# Output of a DFT surrogate for known or invented materials (not calculations)

[ML-r2SCAN meta-GGA] Th5Sc6Zn (Cmmm): estimated band gap = 0.00 eV
[ML-r2SCAN meta-GGA] crystalline PtRe/a-HfO2 (remark: a learned potential made the glass; this method failed a lab check): effective work function = 4.80 eV
[ML-r2SCAN+rVV10] double-layer SnTeS (remark: this method failed a lab check): work of separation = 0.267 J/m²
[ML-HSE06 + SOC] In0.5625Ga0.4375As0.0625Sb0.9375/InSb heterostructure grown on Cd0.125Mg0.875Te(001) (remark: this method failed a lab check): hole barrier from the first layer into the second = -0.06 eV
[ML-r2SCAN+rVV10] Pnma Sr2Si(100) on Pbam Bi2Al4O9(100), fit 2 (remark: this method failed a lab check): work of separation = 2.34 J/m²
[ML-r2SCAN meta-GGA] amorphous SiO2/HfO2 gate stack with 10.9×10¹⁴ cations/cm² in its TbO_x dipole layer (remark: a learned potential made the glass; this method failed a lab check; the HfO2 is largely crystalline): threshold shift = -0.410 V
[ML-r2SCAN meta-GGA] tetragonal TeIrAu2 (P4/mmm): shear modulus = 26.2 GPa
[ML-r2SCAN+rVV10] monolayer GeS on Pt(111): unrelaxed work of separation = 2.30 J/m²
[ML-r2SCAN meta-GGA] cubic Ir (Fm-3m), Fe in dilute solid solution: heat of solution from its element = -0.38 eV
[ML-r2SCAN+rVV10 with HSE06 band edges] In2O3 (110) (bixbyite type) covered by Zn (0001): electron barrier = -0.18 eV
[ML-r2SCAN meta-GGA] La/c-BN (110) stack: interface energy = 1.87 J/m²
[ML-r2SCAN+rVV10] monoclinic Rb3Ga2AlTe6 (C2/c), (110) surface plane, from the bulk band edges: ionization potential = 4.43 eV
[ML-r2SCAN+rVV10 with HSE06 band edges] Pd(001) on Sb2O3(100) (valentinite structure): electron barrier = 1.63 eV
[ML-r2SCAN meta-GGA] BaSn2F7 (C2/m): mean electron mass = 1.17 electron masses
[ML-HSE06 hybrid DFT] triclinic C13H11BrN2O (P-1): estimated band gap = 3.62 eV
[ML-HSE06 hybrid DFT] Rb2TiSeS2 (Cmcm), F on S's site (remark: further charges may be stable): transition level above valence band (0/-1) = 2.36 eV
[ML-r2SCAN+U] NaCrGe2O6 pyroxene, (110) surface plane: ionization potential = 6.32 eV
[ML-r2SCAN+rVV10] trigonal CsNaPH (P3m1): hole mass = 1.95 m_e
[ML-r2SCAN meta-GGA] orthorhombic Zr3CBi (Cmcm): bulk modulus = 126 GPa
[ML-r2SCAN with HSE06 band edges] Hf2Ga on AlN(0001) (remark: this method failed a lab check): electron barrier = 2.50 eV
[ML-r2SCAN meta-GGA] tetragonal Ra8Se (I4/mmm): shear modulus = 5.8 GPa
[ML-r2SCAN+rVV10] a-GeO2-HfO2-P2O5 (29.4 mol% HfO2 and 13 mol% P2O5, balance GeO2) (remark: a learned potential made the glass): density = 4.63 g/cm³
[ML-HSE06 hybrid DFT] monoclinic NaPdS2O2 (Cm): estimated band gap = 1.44 eV
[ML-HSE06 + SOC] Hg0.3125Mg0.6875Se0.1875Te0.8125/Hg0.5625Mg0.4375Te on CdTe(001) (remark: this method failed a lab check): electron barrier from the first layer into the second = -0.26 eV